Estimates, from a fitted model

compound | ML-estimated volume modulus [GPa]
SrEu₂BiO | 49.5
BaCo2O4 | 98
Li₀.₉₂Rb₀.₀₈GaBr₄ (space group P2₁/c, #14) | 12.8
GdAu₀.₈₉Ge₁.₁₁ | 98
CoBr2O6 | 23.9
Te₀.₉Se₀.₁ | 20.3
CrCuB | 193
Mn₄₀Zn₁₀Cr₁₀P₄₀ | 104
AlFeCu | 121
Ti2Hf3 | 102
RbNbCrO₆ (space group P2₁/c, #14) | 33.6
AgPt₂S₄ | 88
Zn0.96Cu0.0255Cr0.0045Pb0.01CO3 | 126
S₂AuSe₃ | 17.4
Ce₀.₄Gd₀.₆ | 28.2
MgSi₂ (space group P6₃/mmc, #194) | 62